Properties predicted by machine learning for possibly hypothetical materials (not calculations).

We ran ML-r2SCAN+U on Mn2Sn3O8 (C2/m, #12) and found that its modulus of rigidity (G) is 47 GPa.
We ran ML-r2SCAN on Ti2Pd3 on AlGaN2(10-10) and found that its interfacial energy is 0.3 J/m^2.
We ran ML-r2SCAN on Ac2La4Sn3Te3 (I41/amd) and found that its modulus of rigidity (G) is 28 GPa.
When monolayer phosphorene on a Td-WTe2 electrode is calculated with ML-r2SCAN+rVV10 with HSE06 band edges (remark: this method failed a lab check), the n-type Schottky barrier is 0.9 eV.
When a-S0.47Si0.26As0.16Ga0.11 is calculated with ML-HSE06 (remark: a learned potential made the glass), the estimated Eg excluding tail states is 2.6 eV.
We ran ML-r2SCAN+rVV10 and PBEsol on CaGaAlSe4 (Ama2, #40) and found that its total (electronic + ionic) dielectric constant is 11.
We ran ML-r2SCAN+rVV10 with HSE06 band edges on SiO2(100) (P41212) contacted by TaP(001) (remark: this method failed a lab check) and found that its n-type Schottky barrier is 2.8 eV.
When K3Tl3CaI8 (Cm, #8) is calculated with ML-r2SCAN+rVV10, the electron effective mass is 0.7 mₑ.
When F on O's site in Y3GaO6 (Cmc21) is calculated with ML-HSE06 (remark: further charges may be stable), the (+1/0) donor level above the valence band is 4.9 eV.
We ran ML-r2SCAN with HSE06 band edges on Au at an interstitial site (Au_i) in BN (F-43m, #216) (remark: further charges may be stable) and found that its (+1/0) donor level above the valence band is 3.1 eV.
We ran ML-HSE06 with spin–orbit coupling on the GaP0.75As0.25–In0.1875Al0.625Ga0.1875P heterointerface grown on AlP(001) (remark: this method failed a lab check) and found that its valence band discontinuity ΔEv (positive if higher in GaAs0.25P0.75) is 0.5 eV.
When Zr7Nb5V14P28H4 (P4mm, #99) is calculated with ML-r2SCAN, the estimated band gap is 0.0 eV.